Estimates for ideal, clean interfaces

Compound, Theory, Remark, Interface separation energy [J m-2]
Fe(110)–CaF2(110) (fluorite type) interface, ML-estimated r²SCAN+rVV10, this method failed a lab check: a work of adhesion's change between two substrates, 0.58